Q: What does ML-r²SCAN on a learned potential's paths give for silver diffusion via vacancies in Ag3PSe4 (Pmn21, no. 31) (ion charge: 1, path: the easiest)?
A: The diffusion barrier is 0.28 eV.

Task: estimate the ML-HSE06 on a learned potential's paths result for S migration by the interstitial mechanism in ReGa5S6 (Amm2) (path: the easiest).
Answer: diffusion barrier 0.92 eV

Q: What does ML-r²SCAN+rVV10 on a learned potential's paths give for Cu migration by the interstitial mechanism in BaCuScTe2Ga (Cmcm) (charge: 1, path: the easiest)?
A: The diffusion barrier is 0.44 eV.

Task: estimate the ML-r²SCAN on a learned potential's paths result for migration of the silver interstitial in YSc2Ag (Immm, no. 71) (path: the easiest).
Answer: diffusion barrier 0.41 eV

Q: What does ML-r²SCAN+rVV10 on a learned potential's paths give for antimony diffusion via vacancies in SbTe (P-3m1, no. 164) (path: the easiest)?
A: The diffusion barrier is 1.43 eV.

Task: estimate the ML-HSE06 on a learned potential's paths result for migration of the potassium interstitial in KBeNb3O9 (P-6c2, no. 188) (ion charge: 1, path: the easiest).
Answer: diffusion barrier 1.29 eV

Q: What does ML-r²SCAN on a learned potential's paths give for migration of the zinc interstitial in HoZn2Si2 (I4/mmm, no. 139) (path: the easiest)?
A: The diffusion barrier is 0.23 eV.

Q: What does ML-r²SCAN+rVV10 on a learned potential's paths give for oxygen diffusion via vacancies in Sr3SnO (Pm-3m, no. 221) (path: the easiest)?
A: The diffusion barrier is 3.77 eV.

Task: estimate the ML-r²SCAN on a learned potential's paths result for Hg migration by the interstitial mechanism in HgP8Pb (P3m1) (charge: 2, path: the easiest).
Answer: diffusion barrier 0.49 eV

Q: What does ML-r²SCAN on a learned potential's paths give for Ra migration by the interstitial mechanism in RaLaMgRuO6 (I-4) (charge: 2, path: the easiest)?
A: The diffusion barrier is 0.36 eV.

Task: estimate the ML-HSE06 on a learned potential's paths result for magnesium diffusion via vacancies in MgZn4Se5 (I-4, no. 82) (ion charge: 1, path: the easiest).
Answer: diffusion barrier 1.15 eV

Q: What does ML-r²SCAN+U on a learned potential's paths give for Ca migration by the interstitial mechanism in CaNi2Sc(PO4)3 (Imma) (charge: 2, path: the easiest)?
A: The diffusion barrier is 0.62 eV.

Task: estimate the ML-r²SCAN on a learned potential's paths result for neodymium diffusion via vacancies in Nd2VGe2 (P4/mbm, no. 127) (path: the easiest).
Answer: diffusion barrier 1.70 eV

Q: What does ML-r²SCAN+rVV10 on a learned potential's paths give for migration of the calcium interstitial in Ca3SiO (Pnma, no. 62) (ion charge: 2, path: the easiest)?
A: The diffusion barrier is 0.25 eV.

Q: What does ML-r²SCAN on a learned potential's paths give for migration of the gallium interstitial in strontium digallide (SrGa2) (P63/mmc, no. 194) (path: the easiest)?
A: The diffusion barrier is 0.37 eV.

Task: estimate the ML-r²SCAN on a learned potential's paths result for migration of the silver interstitial in Ag3Sn (F-43m, no. 216) (path: the easiest).
Answer: diffusion barrier 0.01 eV

Task: estimate the ML-r²SCAN on a learned potential's paths result for Zn migration by the vacancy mechanism in CaZnO2 (Pnma) (charge: 2, path: the easiest).
Answer: diffusion barrier 1.17 eV

Task: estimate the ML-r²SCAN on a learned potential's paths result for tin diffusion via vacancies in tin (Sn) (Fd-3m, no. 227) (path: the easiest).
Answer: diffusion barrier 0.24 eV

Q: What does ML-r²SCAN on a learned potential's paths give for In migration by the interstitial mechanism in Mn2CuIn8 (P4/mmm) (path: the easiest)?
A: The diffusion barrier is 0.31 eV.

Task: estimate the ML-r²SCAN+rVV10 on a learned potential's paths result for migration of the indium interstitial in In2Te2S (R-3m, no. 166) (ion charge: 3, path: the easiest).
Answer: diffusion barrier 0.77 eV

Q: What does ML-r²SCAN on a learned potential's paths give for Ba migration by the vacancy mechanism in Ba2Nb2TeO10 (Pbca) (charge: 2, path: the easiest)?
A: The diffusion barrier is 1.47 eV.

Task: estimate the ML-r²SCAN on a learned potential's paths result for Ag migration by the interstitial mechanism in Ag2SiS3 (Cmc21) (charge: 1, path: the easiest).
Answer: diffusion barrier 0.05 eV

Q: What does ML-HSE06 on a learned potential's paths give for oxygen diffusion via vacancies in NaTa2Bi24PO44 (P-1, no. 2) (ion charge: -2, path: the easiest)?
A: The diffusion barrier is 0.69 eV.

Q: What does ML-r²SCAN on a learned potential's paths give for Ca migration by the vacancy mechanism in CaNb2O6 (C2/m) (charge: 2, path: the easiest)?
A: The diffusion barrier is 1.58 eV.

Q: What does ML-HSE06 on a learned potential's paths give for silver diffusion via vacancies in chalcopyrite silver indium telluride (ion charge: 1, path: the easiest)?
A: The diffusion barrier is 0.75 eV.

Task: estimate the ML-r²SCAN on a learned potential's paths result for Ag migration by the vacancy mechanism in AgMn2InS4 (I-42m) (charge: 1, path: the easiest).
Answer: diffusion barrier 0.99 eV

Task: estimate the ML-r²SCAN on a learned potential's paths result for Al migration by the vacancy mechanism in GaAlGe2 (I-42d) (charge: 3, path: the easiest).
Answer: diffusion barrier 1.21 eV

Task: estimate the ML-r²SCAN on a learned potential's paths result for Al migration by the vacancy mechanism in Pd3Al8 (C2/m) (path: the easiest).
Answer: diffusion barrier 0.51 eV

Task: estimate the ML-HSE06 on a learned potential's paths result for oxygen diffusion via vacancies in BaCaLa2O2F6 (P4mm, no. 99) (ion charge: 2, path: the easiest).
Answer: diffusion barrier 0.74 eV

Task: estimate the ML-r²SCAN on a learned potential's paths result for nitrogen diffusion via vacancies in Zr4N5 (I4/m, no. 87) (path: the easiest).
Answer: diffusion barrier 2.62 eV

Q: What does ML-HSE06 on a learned potential's paths give for migration of the sulfur interstitial in CsBeVS3 (C2221, no. 20) (path: the easiest)?
A: The diffusion barrier is 0.60 eV.

Q: What does ML-r²SCAN on a learned potential's paths give for Rh migration by the interstitial mechanism in RhBi (P63/mmc) (path: the easiest)?
A: The diffusion barrier is 1.04 eV.